Estimated by a model fitted to DFT

{"compound": "hexagonal LaGa2 (10-12)/hexagonal C (0001) interface", "method": "surrogate r2SCAN+rVV10", "work of separation [J/m²]": 0.71}